Estimated by a model fitted to DFT

We ran ML-estimated DFT-HSE06 on a Ca dopant on a B site paired with H at an interstitial site in hexagonal BN and found that its association energy (Fermi energy at the valence band edge, positive = bound) is 1.21 eV.